A fitted model's guesses for known or invented materials.

hexagonal beryllium gallium nitride (Be3GaN3) [P63/m], neutral Be vacancy, Be-rich limit by ML-r²SCAN -> formation energy 5.18 eV
(0 0 1) tetragonal BaGaGeF surface [P4/nmm] by ML-r²SCAN+rVV10 -> surface energy 0.73 J m-2
V3Cu4 [I4/mmm], (110) surface by ML-RPBE -> RPBE adsorption energy of N -1.69 eV
F-43m GaN(100) covered by P-4m2 CdZnTe2(112) [zincblende (110)] by ML-r²SCAN+rVV10 with HSE06 band edges -> E_v(CdZnTe2) - E_v(GaN) 1.71 eV
monoclinic cadmium pyrovanadate [P21/c], vanadium self-interstitial by ML-HSE (remark: further charges may be stable) -> trap level E_t − E_v (-1/0) 3.47 eV
Co(0001)/single-layer SnO junction by ML-r²SCAN+rVV10 -> unrelaxed work of separation W_sep 1.58 J m-2
monoclinic strontium tin carbide (SrSnC) [P21/m] by ML-r²SCAN (remark: without LO-TO splitting) -> highest phonon wavenumber at q = 0 (without LO–TO splitting) 1477 cm^-1
amorphous Sb0.34Se0.17S0.49 by ML-r²SCAN+rVV10 (remark: a learned potential made the glass) -> mass density (ρ) 4.22 g/cc
AlN(10-10) with a V3Ge overlayer by ML-r²SCAN with HSE06 band edges (remark: this method failed a lab check) -> electron barrier height 2.46 eV
triclinic yttrium titanium oxide (Y3TiO6) [P-1], neutral O vacancy, O-rich limit by ML-r²SCAN+U -> formation energy 6.74 eV
trigonal Ti3Zn2Rh intermetallic [P-3m1], (10-12)-oriented surface by ML-r²SCAN -> work function Φ 4.26 eV
AlGaN2(10-10) with an ErGa3 overlayer by ML-r²SCAN with HSE06 band edges (remark: this method failed a lab check; 4f levels left out) -> electron barrier height 1.64 eV
rhombohedral La2Pd15Au2 intermetallic [R-3m], (0001)-oriented surface by ML-RPBE -> RPBE adsorption energy of O 0.59 eV
RbZn5InPd5S8 [P21/c] by ML-r²SCAN -> enthalpy of formation -0.73 eV atom⁻¹
tetragonal cadmium mercury telluride (CdHgTe2) [I-42d], substitutional Mn impurity at the Cd site, defect formation energy minimized over growth conditions by ML-r²SCAN+rVV10 with HSE06 band edges (remark: further charges may be stable) -> defect formation energy E^f for a mid-gap Fermi level -0.03 eV
C6H7N2NaO6 [P-1], (12-1) surface, from the bulk band edges by ML-HSE -> ionization potential 7.04 eV
1T-TaSe2/single-layer PtTe2 junction by ML-r²SCAN+rVV10 -> unrelaxed work of separation W_sep 0.31 J m-2
trigonal strontium hafnium oxide (SrHf4O9) [P321] by ML-r²SCAN -> direction-averaged coefficient of linear thermal expansion (CLTE) at 300 K 6.9 ppm/K
P63/mmc InGaO3(11-20) with a P-4m2 AlInAs2(100) [zincblende (110)] overlayer by ML-r²SCAN+rVV10 (remark: this method failed a lab check) -> work of separation (WoS) 1.63 J m-2
orthorhombic SrCaMgBi2 intermetallic [Cmm2] by ML-r²SCAN+rVV10 -> predicted energy band gap 0.62 eV
hexagonal MnRu7 intermetallic [P-6m2], Mn/Ru site exchange, charge: 0 by ML-r²SCAN -> formation energy of a close antisite pair -0.04 eV
orthorhombic AlAsSe3 [Cmc21] by ML-r²SCAN and r²SCAN+rVV10 -> static ε_r 27.6
amorphous Sr0.8Ta0.2O1.11N0.12/InSb interface by ML-r²SCAN with hybrid band edges (remark: a learned potential made the glass; this method failed a lab check) -> CBO (barrier for electrons) 2.62 eV
TiN(001)/orthorhombic perovskite-type YAlO3(100) interface by ML-r²SCAN+rVV10 with HSE06 band edges -> electron barrier height 2.50 eV